Q: What does ML-r²SCAN+rVV10 with HSE06 band edges give for half-Heusler NbFeSb(110)/defect chalcopyrite ZnIn2Se4(100)?
A: The conduction band discontinuity ΔEc (positive if higher in NbFeSb) is 0.08 eV.

Q: What does ML-r2SCAN give for Ba5Ca21Zn4Pd9 (C2/m)?
A: The localized surface plasmon resonance quality factor −ε1/ε2 at 633 nm is 0.96.

Task: estimate the ML-r²SCAN with spin–orbit coupling result for Tl2HgSnI4 (C2/m).
Answer: linear spin-splitting coefficient of the conduction band 0.0000 eV Å

Task: estimate the ML-r2SCAN result for Ta3Ag (Cmmm).
Answer: ratio of absorption cross-section to particle volume for a small sphere suspended in water at wavelengths of 400 to 700 nm 16.0 μm²/μm³

Q: What does ML-r2SCAN give for Na2MnPt3 (R-3m)?
A: The minimum plasma frequency is 2.98 eV.

Task: estimate the ML-r²SCAN+rVV10 result for KInSb2 (P42mc).
Answer: elastic constant C66 19.1 GPa

Q: What does ML-HSE06 give for Al on the N site (Al_N) in zincblende AlN (remark: further charges may be stable)?
A: The (0/-) CTL below the CBM is 0.74 eV.

Task: estimate the ML-r²SCAN+rVV10 result for Hf15MnCo2Te18 (Cmmm).
Answer: spectral reflectance R(λ) at 633 nm 41.1 %